Learned estimates of DFT results for known or invented materials

ML-r2SCAN run on Ca3Si2As4 (No. 15) finished: conduction-band effective mass = 0.42 m_e